Estimates from a network trained on simulations for materials that may not exist (not calculations).

Formula; Method; Remark; Formation energy relative to the pure elements [eV per atom]
a-Se-Te-Al (39 at.% Te and 21 at.% Al, balance Se); ML-r2SCAN+rVV10; a learned potential made the glass; -0.32
Fe-Co-Si-P metallic glass (21 at.% Co, 21 at.% Si and 4 at.% P, balance Fe); ML-r2SCAN; a learned potential made the glass; -0.12
a-N-B-C (42 at.% B and 11 at.% C, balance N, 3.114 g/cc); ML-r2SCAN+rVV10; a learned potential made the glass; -0.73
amorphous yttrium strontium titanium oxide (Y0.41Sr0.31Ti0.28O1.485); ML-r2SCAN+rVV10; a learned potential made the glass; -3.54
a-AlHfYON (17.6 at.% Al, 12.8 at.% Hf, 9.6 at.% Y, 46.7 at.% O and 13.2 at.% N); ML-r2SCAN+rVV10; a learned potential made the glass; -3.07
amorphous Bi10Ga5Te85; ML-r2SCAN+rVV10; a learned potential made the glass; 0.03
amorphous Al42Mg32Hf23Nb3 oxide; ML-r2SCAN+rVV10; a learned potential made the glass; -3.28
amorphous Zn63Sb23Hf14 oxide; ML-r2SCAN+rVV10; a learned potential made the glass; -1.96
amorphous gallium zinc silicon germanium oxide (Ga0.62Zn0.16Si0.13Ge0.09O1.53); ML-r2SCAN+rVV10; a learned potential made the glass; -2.06
amorphous boron sodium silicon zinc oxide (B0.52Na0.22Si0.19Zn0.07O1.34); ML-r2SCAN+rVV10; a learned potential made the glass; -2.53
amorphous aluminum yttrium hafnium oxide (Al0.66Y0.21Hf0.13O1.565); ML-r2SCAN+rVV10; a learned potential made the glass; -3.44
amorphous hafnium boron lanthanum oxide (Hf0.7B0.16La0.14O1.85); ML-r2SCAN+rVV10; a learned potential made the glass; -3.60
a-SiMgON (28.7 at.% Si, 14.1 at.% Mg, 28.6 at.% O and 28.6 at.% N); ML-r2SCAN+rVV10; a learned potential made the glass; -2.00
amorphous magnesium tantalum oxide (Mg0.64Ta0.36O1.54); ML-r2SCAN+rVV10; a learned potential made the glass; -3.02
a-SiYKON (22 at.% Si, 15.9 at.% Y, 8.9 at.% K, 14.9 at.% O and 38.3 at.% N); ML-r2SCAN+rVV10; a learned potential made the glass; -1.86
amorphous tantalum lanthanum hafnium oxide (Ta0.46La0.29Hf0.25O2.085); ML-r2SCAN+rVV10; a learned potential made the glass; -3.45
a-S-As (12 at.% As, balance S); ML-r2SCAN+rVV10; a learned potential made the glass; 0.04
amorphous tellurium zinc aluminum oxide (Te0.55Zn0.26Al0.19O1.645); ML-r2SCAN+rVV10; a learned potential made the glass; -1.58
a-Nb-As-Se-Ag (29 at.% As, 19 at.% Se and 14 at.% Ag, balance Nb); ML-r2SCAN+rVV10; a learned potential made the glass; -0.31
a-Te-Si-Ge (11 at.% Si and 3 at.% Ge, balance Te); ML-r2SCAN+rVV10; a learned potential made the glass; 0.08
a-Se-Te-In (33 at.% Te and 23 at.% In, balance Se); ML-r2SCAN+rVV10; a learned potential made the glass; -0.26
a-Si-Ge-Zr-O (cation ratio Si:Ge:Zr = 67:21:12); ML-r2SCAN+rVV10; a learned potential made the glass; -2.77
a-Te-S-As (17 at.% S and 13 at.% As, balance Te); ML-r2SCAN+rVV10; a learned potential made the glass; 0.10
amorphous phosphorus lutetium silicon oxide (P0.49Lu0.35Si0.16O2.07); ML-r2SCAN+rVV10; a learned potential made the glass; -2.98
a-IGTO (Sn:Ga:In = 47:38:15); ML-r2SCAN+rVV10; a learned potential made the glass; -1.84
amorphous Te57Pb36N7 oxide; ML-r2SCAN+rVV10; a learned potential made the glass; -1.18
a-Y-Si-O (cation ratio Y:Si = 88:12); ML-r2SCAN+rVV10; a learned potential made the glass; -3.74
amorphous lead bismuth tellurium tungsten oxide (Pb0.43Bi0.33Te0.16W0.08O1.485); ML-r2SCAN+rVV10; a learned potential made the glass; -1.38
a-Fe-Si-Al-P (31 at.% Si, 14 at.% Al and 10 at.% P, balance Fe); ML-r2SCAN; a learned potential made the glass; -0.09
amorphous Ba-doped MgO (15 cation % Ba); ML-r2SCAN+rVV10; a learned potential made the glass; -2.84
amorphous Si57Co32P11 oxide; ML-r2SCAN+rVV10; a learned potential made the glass; -2.61
amorphous zirconium niobium oxide (Zr0.51Nb0.49O2.245); ML-r2SCAN+rVV10; a learned potential made the glass; -3.24